Formula, Symmetry, Case, Theory, Remark, Result
Ni/F-terminated diamond(110) interface, -, -, ML-r²SCAN with HSE06 band edges, this method failed a lab check, electron barrier 1.2 eV
Nb3CaC2N2, No. 166, -, ML-DFT-r2SCAN, -, bulk modulus 248 GPa
P4/mmm MnPd(101) on C2/c Nb2O5(100), -, -, ML-r²SCAN+rVV10 with HSE06 band edges, this method failed a lab check, electron barrier 0.4 eV
Al2Fe2Pd2TiMg, No. 123, -, ML-DFT-r2SCAN, -, plasma frequency 2.9 eV
Ga5In2Al3Mg5S12O8, No. 15, antisite S on the Ga sublattice, ML-DFT-HSE06, further charges may be stable, transition level above valence band (0/-1) 1.5 eV
Pt/Ga2AsSb(110) interface, -, -, ML-DFT-r2SCAN, -, interface energy -1.3 J/m²
CuPd(110)/LaPO4(010) interface, -, -, ML-r²SCAN+rVV10 with HSE06 band edges, -, electron barrier 4.0 eV
monolayer ZrSe3 on Ru(10-11), -, -, ML-r²SCAN+rVV10 with HSE06 band edges, this method failed a lab check, electron barrier 0.1 eV
Ga4RuNiSr2, No. 38, -, ML-DFT-r2SCAN, -, estimated band gap 0.0 eV
ZnCu2SiTe4(102) surface, No. 121, from the bulk band edges, ML-DFT-HSE06, -, ionization potential 5.2 eV
V2ZrCaO8, No. 119, Nb on the Zr site, ML-r²SCAN with HSE06 band edges, further charges may be stable, transition level above valence band (0/-1) 4.0 eV
YIr2/SiGe(001) interface, -, -, ML-DFT-r2SCAN, -, interface energy 0.0 J/m²
Y6Pd2Au, Immm, (103) surface, ML-RPBE, -, adsorption energy of H by RPBE -0.9 eV
"Fd-3m ZnFe2O4(100) on P4/nmm BaHfN2(001), fit 2", -, -, ML-r²SCAN+rVV10, this method failed a lab check, work of separation 1.8 J/m²
WHfGa2Sr4O12(110) surface, No. 83, from the bulk band edges, ML-DFT-HSE06, -, ionization potential 5.6 eV
C11H10N4O, Aea2, -, ML-r²SCAN+rVV10, -, hole mass 6 m_e